Surrogate-model predictions

cubic HfRu(110)/B2 ErMg(110) interface / ML-r2SCAN+rVV10 / work of separation: 3.2 J/m²
tetragonal TiGa3(112)/rhombohedral Ni3S2(01-12) interface / ML-r2SCAN+rVV10 / work of separation: 2.57 J/m²
rock-salt TbAs(100)/cubic NiMnSb(111) interface / ML-r2SCAN+rVV10 / work of separation: 2 J/m²
fcc Rh(100)/α-B6O(10-11) interface / ML-r2SCAN+rVV10 (remark: this method failed a lab check: work of separation) / work of separation: 3.77 J/m²